Estimates, from a fitted model

For each compound: ML-estimated heat of formation [eV per atom]; ML-estimated bulk modulus [GPa]; ML-estimated volume per atom [Å³]
Bi₁.₉₆Sb₀.₀₄Te₃: -0.16 34.4 33.7
Rh₁₀Ni₃: 0.00 242 13.23
Ir₂Ca₃S₇: -1.33 76 20.6
AlCO₃: -2.39 128 9.03
CaK₃O₅: -1.65 41.3 17.21
Ni₅P₈: -0.39 143 13.49
Gd₂Sb: -1.02 59 28.7